Every entry in this file is a machine-learned estimate of what the listed functional would return, not a calculated or measured result. Some random noise has been added.

In the case of diamond-cubic Ge (Fd-3m) containing the Ru_i defect attached to a cluster of three Be substituted next to a vacancy, the sequential binding energy (energy with which the preformed neutral cluster holds one further neutral interstitial) from ML-estimated HSE is 2.2 eV.
ML-estimated HSE predicts the binding energy (positive if they attract) (between neutral defects) for a defect pair of vanadium in an interstitial position and lithium in an interstitial position in diamond-cubic Ge (Fd-3m) to be about 1.19 eV.
According to ML-estimated HSE, the overall binding energy for the Sb4V cluster in diamond-cubic Ge (remark: all defects neutral) equals about 5.9 eV.
Based on ML-estimated HSE, the E$_{b}$ for neutral defects (positive means attraction) for the W-P pair (W$_\text{i}$–P$_\text{Si}$) in zinc-blende Si$_{0.5}$Ge$_{0.5}$ (compositionally ordered alloy) is estimated at 0.48 eV.
This section concerns the Fe–O complex (Fe(Si)–O(i)) in diamond cubic Si, whose binding energy (positive if they attract) (between neutral defects) in ML-estimated HSE is 0.2 eV.
With exchange and correlation described by ML-estimated HSE, the binding energy (positive if they attract) (between neutral defects) for a Ge substitutional adjacent to a Sr substitutional (GeSi–SrSi) in diamond cubic Si (Fd-3m) is about 0.29 eV.
Q: What is the ML-estimated HSE binding energy (positive if they attract) (between neutral defects) for interstitial Al next to interstitial Zn in diamond-cubic Ge (Fd-3m)? A: 0.8 eV.
For Au on Ge's site next to F on Ge's site in diamond-cubic Ge (Fd-3m), the ML-estimated HSE binding energy (positive if they attract) (between neutral defects) is 1.68 eV.
The incremental interstitial binding energy that ML-estimated HSE assigns to a vacancy with two P on neighbouring lattice sites in Si after capturing an extra Hf atom between lattice sites (remark: all defects neutral) is 3.3 eV.
The ML-estimated HSE functional places the total association energy (energy released when the vacancy and all dopants come together, all species neutral) for a vacancy whose nearest neighbours include one Bi and one Te in Si-I at 4.76 eV.
Going by ML-estimated HSE, the E_bind for neutral pair from neutral constituents (positive if bound) for a Ge–Mn defect pair (Ge_Si–Mn_Si) in Si should be 0.2 eV.
For the complex formed by substitutional gallium and substitutional barium in silicon-I, the ML-estimated HSE complex binding energy for neutral pair from neutral constituents (isolated defects minus complex) is 0.97 eV.
